Properties predicted by machine learning for materials that may not exist (not calculations).

Cmc21 K2Se3(010) on I41/amd TiO2(112) by ML-r2SCAN+rVV10 with HSE06 band edges → conduction offset (film less substrate) 0.39 eV
I4/mmm Ba₂HfS₄(001)/F4̄3m BeSe(110) stack by ML-r2SCAN+rVV10 with HSE06 band edges → conduction offset (film less substrate) -1.99 eV
Fm3̄m NaCl(100)/P2/c InTaO₄(010) stack by ML-r2SCAN+rVV10 with HSE06 band edges → conduction offset (film less substrate) 1.00 eV
Fm3̄m BaO(100)/C2/c LuNbO₄(221̄) stack by ML-r2SCAN+rVV10 with HSE06 band edges → conduction offset (film less substrate) -0.51 eV
R3̄c LaAlO₃(0001)/P4̄3m Cu₃NbSe₄(110) stack by ML-r2SCAN+rVV10 with HSE06 band edges → conduction offset (film less substrate) 0.76 eV
R3m InGaZnO₄(112̄0)/P2/c ScTaO₄(110) stack, coincidence cell 2 by ML-r2SCAN+rVV10 with HSE06 band edges → conduction offset (film less substrate) -2.17 eV
Fm-3m MgO(100) on P-3m1 Sm2O2Se(01-11), fit 2 by ML-r2SCAN+rVV10 with HSE06 band edges (remark: 4f levels left out) → conduction offset (film less substrate) 2.12 eV
Fm-3m SrS(100) on P4mm BaTiO3(100), fit 2 by ML-r2SCAN+rVV10 with HSE06 band edges → conduction offset (film less substrate) 1.75 eV
Cccm SrGa₂Te₄(010)/P3₂21 SiO₂(011̄1) stack by ML-r2SCAN+rVV10 with HSE06 band edges → conduction offset (film less substrate) -2.96 eV
C2/c ZnSiO₃(100)/P4₂/mnm SnO₂(100) stack by ML-r2SCAN+rVV10 with HSE06 band edges → conduction offset (film less substrate) 3.23 eV
P6₃22 BaAl₂O₄(0001)/Fm3̄m ZrO₂(110) stack by ML-r2SCAN+rVV10 with HSE06 band edges → conduction offset (film less substrate) 0.10 eV
P-3m1 SrMg2N2(0001) on Pca21 CoAsS(010) by ML-r2SCAN+rVV10 with HSE06 band edges → conduction offset (film less substrate) 1.78 eV
F4̄3m BAs(111)B/P2₁/c La₂SiO₅(100) stack by ML-r2SCAN+rVV10 with HSE06 band edges → conduction offset (film less substrate) -1.03 eV
I-42d AgAlTe2(110) on P42/mnm FeF2(001) by ML-r2SCAN+rVV10 with HSE06 band edges → conduction offset (film less substrate) -0.83 eV
P63mc ZnO(0001)A on R-3m Bi2Te3(0001) by ML-r2SCAN+rVV10 with HSE06 band edges → conduction offset (film less substrate) 1.09 eV
Ibam SiS₂(010)/I4̄2d CuScSe₂(110) stack by ML-r2SCAN+rVV10 with HSE06 band edges → conduction offset (film less substrate) 0.12 eV